Estimated by a model fitted to DFT

| formula | method | remark | ideal work of separation [J/m^2] |
|---|---|---|---|
| Pm-3m NbIr3(111) on Pm-3m ZrRu(111) | surrogate r2SCAN+rVV10 | - | 4.61 |
| RuP2(010) [Pnnm] covered by Si3N4(10-10) [P63/m] | surrogate r2SCAN+rVV10 | - | 1.83 |
| YPtSb(110) [F-43m] covered by NiS(11-20) [R3m] | surrogate r2SCAN+rVV10 | this method failed a lab check: work of separation | 1.54 |
| CdSnAs2(110) [I-42d] covered by FeSi(110) [P213] | surrogate r2SCAN+rVV10 | - | 2.05 |
| BaTiO3(11-20) [R3m] covered by InGaO3(11-20) [P63/mmc] | surrogate r2SCAN+rVV10 | - | 1.45 |
| LaYO3(110) [Pnma] covered by Pd(111) [Fm-3m] | surrogate r2SCAN+rVV10 | this method failed a lab check: work of separation | 1.33 |
| V3Sb(110) [Pm-3n] covered by ZrRh3(110) [Pm-3m] | surrogate r2SCAN+rVV10 | - | 6.19 |
| Pt(100) [Fm-3m] covered by TaS2(0001) [P63/mmc] | surrogate r2SCAN+rVV10 | - | 2.13 |
| K2S(111) [Fm-3m] covered by Ti3InN(111) [Pm-3m] | surrogate r2SCAN+rVV10 | this method failed a lab check: work of separation | 0.41 |
| Cs2SnCl6(110) [Fm-3m] covered by HfO2(110) [Fm-3m] | surrogate r2SCAN+rVV10 | - | 0.39 |
| Cu3Au(111) [Pm-3m] covered by V5Si3(110) [I4/mcm] | surrogate r2SCAN+rVV10 | - | 3.55 |
| Pt2Ge3(201) [Pnma] covered by Ni(110) [Fm-3m] | surrogate r2SCAN+rVV10 | - | 3.88 |
| ZrRh3(110) [Pm-3m] covered by Hf2S(10-10) [P63/mmc] | surrogate r2SCAN+rVV10 | - | 3.82 |
| WS2(0001) [P63/mmc] covered by TiAl(001) [P4/mmm] | surrogate r2SCAN+rVV10 | this method failed a lab check: work of separation | 2.09 |
| Lu(10-10) [P63/mmc] covered by HfTe3(001) [P21/m] | surrogate r2SCAN+rVV10 | - | 2.2 |
| CuBr(110) [F-43m] covered by CsPbBr3(100) [Pm-3m] | surrogate r2SCAN+rVV10 | - | 0.31 |
| Cmcm BaPd(010) on P-3m1 Ag2BaS2(10-11) | surrogate r2SCAN+rVV10 | this method failed a lab check: work of separation | 0.83 |
| MoSi2(110) [I4/mmm] covered by Pd13Te3(111) [Fd-3m] | surrogate r2SCAN+rVV10 | - | 3.5 |
| Nb(110)/ZnO(11−20) stack | surrogate r2SCAN+rVV10 | this method failed a lab check: a work of adhesion's change between two substrates | 2.54 |
| RbSmSe2(10-14) [R-3m] covered by TiAl(110) [P4/mmm] | surrogate r2SCAN+rVV10 | this method failed a lab check: work of separation | 0.98 |
| Ba3GeO(010) [Pnma] covered by Ca4Bi2O(001) [I4/mmm] | surrogate r2SCAN+rVV10 | - | 0.65 |
| PbS(100) [Fm-3m] covered by Zr2Ni(101) [I4/mcm] | surrogate r2SCAN+rVV10 | this method failed a lab check: work of separation | 2.51 |
| SiO2(10-10) [P3221] covered by Pt(110) [Fm-3m] | surrogate r2SCAN+rVV10 | this method failed a lab check: work of separation | 2.32 |
| Sr3Ti2O7(001) [I4/mmm] covered by NaMgF3(010) [Pnma] | surrogate r2SCAN+rVV10 | - | 1.97 |